crystal	space group	case	method	remark	result
VZr on an a-Al2O3 substrate, with 4.5 interfacial O atoms per nm²	-	-	ML-r2SCAN	a learned potential made the glass; this method failed a lab check	eWF 3.56 eV
Ni2La3Ge2	Immm, #71	-	ML-r2SCAN	-	estimated E_gap 0.00 eV
Mo2N(100) with a ZnGa2O4(100) overlayer	-	-	ML-r2SCAN+rVV10	this method failed a lab check	work of separation (WoS) 2.72 J/m^2
NaFe3Rh6Si6O30B3F	R3m, #160	F vacancy hopping, ion charge: -1, path: the easiest	ML-r2SCAN+U on a learned potential's paths	-	migration energy barrier 4.54 eV
amorphous Ti0.6Zr0.4O2 on monolayer MoS2	-	-	ML-r2SCAN with hybrid band edges	a learned potential made the glass; this method failed a lab check	conduction band offset (insulator relative to the semiconductor) 0.85 eV
GaAs/In0.0625Al0.4375Ga0.5As on InAs(110)	-	-	ML-HSE06+SOC	this method failed a lab check	Ev(first layer) - Ev(second layer) 0.23 eV
BaHf0.75Ge0.25O3/Sr0.5Pb0.5Zr0.75Sn0.25O3 on KNb0.5Sb0.5O3(001)	-	-	an ML model of a dielectric-dependent hybrid+SOC	this method failed a lab check	Ec(second layer) - Ec(first layer) -0.62 eV
EuSi2 on O-terminated diamond(001)	-	-	ML-r2SCAN with HSE06 band edges	this method failed a lab check	electron barrier height 2.83 eV